Estimated by a model fitted to DFT

ML-predicted r2SCAN run on ZrO2 (space group P42/nmc), migration of interstitial In, tetragonal, charge +1 finished: rate-limiting migration barrier = 1.57 eV
ML-predicted HSE06 run on SiC (space group F-43m), Au interstitial in charge state -1, 3C finished: diffusion barrier = 1.81 eV